These calculated values have been blurred a little, so none is exact

approximate HSE06 predicts that N_C–V_C pair, q = -1 in diamond (unpaired electrons: 2) (remark: If the spin changes on the way, to 0 unpaired electrons, the barrier in r2SCAN could be as low as 5.76 eV; If the spin changes on the way, to 0 unpaired electrons, the barrier in HSE06 could be as low as 6.05 eV, or lower if opposite spins part) has a migration barrier (in all three dimensions) of 6.58 eV.

approximate HSE06 gives a complex of the oxygen vacancy and a vacant oxygen site in monoclinic HfO2 a defect-pair binding energy for v_O(-1) + v_O(-1) → v_O–v_O(-2) of -0.02 eV.

approximate r2SCAN gives Zr atom at an interstitial site carrying total charge +4 in Sc2O3 (bixbyite) a hopping barrier for long-range diffusion (in all three dimensions) of 2.55 eV.

approximate r2SCAN predicts that interstitial Br atoms with charge -1 in InGaZnO4 (ordered crystalline) (remark: r2SCAN's barrier changed by -0.40 eV from the smaller supercell to the larger, so it may not be converged in the cell's size; In r2SCAN another form that isn't compact lies up to 0.2 eV below the one that the barrier counts from) has a migration barrier (along [0 1 0]) of 0.87 eV.

approximate HSE06 gives substitutional C on the O site adjacent to C at a site normally held by O in baddeleyite (ZrO2) (remark: C_O–C_O(+6) may not be converged; a level of C_O–C_O may be missing) a position of the +6/+4 level above the VBM of 1.95 eV.

approximate HSE06 gives the nearest-neighbour pair of H at an interstitial site and Ge substituting for Si in β-Si3N4 (P63/m) an energy of the +1/-1 transition below the conduction band bottom of 3.13 eV.

approximate HSE06 gives the lanthanum vacancy beside zirconium on the lanthanum site in hexagonal La2O3 (P-3m1) a transition level above valence band (-2/-3) of 5.32 eV.

approximate HSE06 gives La on Hf's site next to Si on Hf's site in zircon-type HfSiO4 a complex binding energy, La_Hf(-1) + Si_Hf(0) → La_Hf–Si_Hf(-1) of 0.43 eV.